At the ML-r²SCAN+U level, a neutral vacancy on the O sublattice in Rb$_{3}$Ta$_{2}$NbO$_{12}$ in Pm (at the O-rich extreme) shows a formation energy of 0.25 eV.
According to ML-r²SCAN+rVV10 with HSE06 band edges, TlErS$_{2}$(0001) (R$\bar{3}$m) grown on YF$_{3}$(010) (Pnma), coincidence cell 2 (remark: 4f levels left out) has a valence band offset E$_{v}$(film) − E$_{v}$(substrate) of 6.45 eV.
At the ML-r²SCAN, quasi-harmonic to first order level, VInNi$_{3}$SbS$_{3}$ in Cmm2 shows a mean linear thermal expansion coefficient at 300 K from r2SCAN of 12.0 ×10⁻⁶ K⁻¹.
According to ML-r²SCAN, TiNbSbO$_{6}$ in P$\bar{1}$ has an ε$_{inf}$ of 5.83.
According to ML-r²SCAN, non-crystalline Al-Zr-O-N (cation ratio Al:Zr = 84:16, N/(N+O) = 0.15) (remark: a learned potential made the glass) has a static relative permittivity ε$_{r}$ of 11.3.
At the ML-r²SCAN level, PdTi deposited on a-HfO$_{2}$, with 4.5 O/nm² at the interface (remark: a learned potential made the glass; this method failed a lab check) shows an effective work function (EWF) of 3.95 eV.
At the ML-r²SCAN level, AgAlO$_{3}$ in R3c shows a K$_{0}$ of 200 GPa.
According to ML-r²SCAN, Ca$_{2}$Ge$_{6}$P$_{2}$Os$_{9}$Ru$_{3}$ in P$\bar{6}$m2 has an E$_{f}$ of -0.21 eV per atom.